Approximate values from a learned model for materials that may not exist:

When a columbite MgNb2O6(100)/body-centered tetragonal In(101) junction is calculated with ML-r2SCAN+rVV10 (remark: this method failed a lab check), the W_sep is 1.02 J/m^2. When a rock-salt LiI(110)/trigonal GaAsO4(01-12) junction is calculated with ML-r2SCAN+rVV10 (remark: this method failed a lab check), the W_sep is 0.76 J/m^2. We ran ML-r2SCAN+rVV10 on a cubic ZnS(100)/cubic SiC2N4(111) junction, fit 3 (remark: this method failed a lab check) and found that its W_sep is 1.02 J/m^2. When F-43m LiZnN(110) on Immm K2PtS2(011) is calculated with ML-r2SCAN+rVV10 (remark: this method failed a lab check), the W_sep is 0.66 J/m^2. When a pyrite-type RuTe2(110)/hexagonal YCuO2(11-20) junction is calculated with ML-r2SCAN+rVV10 (remark: this method failed a lab check), the W_sep is 0.85 J/m^2. When a tetragonal Nb5Se4(110)/tetragonal FeNi(100) junction is calculated with ML-r2SCAN+rVV10 (remark: this method failed a lab check), the W_sep is 2.19 J/m^2. We ran ML-r2SCAN+rVV10 on a C49 ZrSi2(010)/cubic Mg2Sn(111) junction (remark: this method failed a lab check) and found that its W_sep is 1.53 J/m^2. We ran ML-r2SCAN+rVV10 on Fm-3m SrF2(111) on I-4 ZnIn2Te4(100) (remark: this method failed a lab check) and found that its W_sep is 0.15 J/m^2.